Values estimated by a neural network for known or invented materials

Formula	Symmetry	Method	Work function φ [eV]
(100) Mg4Zn4Ge19 surface	I-42m	ML-DFT-r2SCAN	4.42
(100) MgTi3V3Fe surface	P2/c	ML-DFT-r2SCAN	3.53
(100) Ti15Nb9V6Si10 surface	Pm	ML-DFT-r2SCAN	3.84
(11-21) PdRuMoO6 surface	P312	ML-DFT-PBEsol	5.79